Machine-learning estimates, not calculations

With ML-r2SCAN+rVV10, we obtain for the Nd$_2$O$_3$(0001)/Cs$_2$PtC$_2$(10-10) interface a separation work of 0.24 J/m2.
Calculations on the SrN$_2$O$_6$(110)/ZnTe(110) interface with ML-r2SCAN+rVV10 yield a separation work of 0.32 J/m2.
With ML-r2SCAN+rVV10, we obtain for the CoPt(100)/MgH$_2$(110) interface (remark: this method failed a lab check: work of separation) a separation work of 2.47 J/m2.
Calculations on the SiSe$_2$(110)/CaZrO$_3$(010) interface with ML-r2SCAN+rVV10 yield a separation work of 0.42 J/m2.
Calculations on Fm-3m TbAs(100) on P6/mmm NbAu2(10-10) with ML-r2SCAN+rVV10 yield a separation work of 2.61 J/m2.
With ML-r2SCAN+rVV10, we obtain for the Ba$_4$Sb$_2$O(001)/Gd$_3$BiO$_3$(100) interface a separation work of 0.8 J/m2.
Calculations on the RhSi(100)/LiZn(100) interface with ML-r2SCAN+rVV10 yield a separation work of 2.19 J/m2.
With ML-r2SCAN+rVV10, we obtain for the BaS$_3$(101)/Ge(111) interface a separation work of 1.01 J/m2.
With ML-r2SCAN+rVV10, we obtain for P-6m2 WC(10-10) on R3m NiS(02-21) a separation work of 2.14 J/m2.
Calculations on Pnma CoB(210) on Pm-3m Pd3Sn(100) with ML-r2SCAN+rVV10 yield a separation work of 3.92 J/m2.
Calculations on the MoB(001)/Ru(0001) interface with ML-r2SCAN+rVV10 yield a separation work of 5.11 J/m2.
Calculations on the cubic C(111)/NiCl$_2$(0001) interface with ML-r2SCAN+rVV10 yield a separation work of 0.46 J/m2.